The following values are all machine-learning estimates of the named functional's results, rather than calculations or measurements. Some random noise has been added.

As for a complex of a fluorine atom occupying a selenium lattice site and a tellurium atom occupying a selenium lattice site in cubic zinc selenide, the binding energy (positive if they attract) (between neutral defects) with ML-HSE06 hybrid DFT comes out at 0.7 eV.
The ML-HSE06 hybrid DFT number for the pair binding energy (neutral defects, positive means attraction) of the W–Ta complex (W_Ga–Ta_i) in IGZO (InGaZnO4) (P2/m, ordered arrangement of the alloy atoms) is -0.3 eV.
In this work, the pair binding energy (positive means attraction) for neutral defects for the Na_i–C_O center in θ-Al2O3 (C2/m) at the ML-HSE06 hybrid DFT level is 2.8 eV.
Note that the ML-HSE06 hybrid DFT Eb (energy released on pairing) for neutral pair from neutral constituents for interstitial vanadium adjacent to a Si-for-O substitution in cubic O3Sc2 is 3.9 eV.
The entry for a vacancy on the Ti sublattice neighboring W replacing Ti in antiferrodistortive SrTiO3 records the ML-HSE06 hybrid DFT binding energy E_b for neutral defects (isolated defects minus complex) as 3.2 eV.
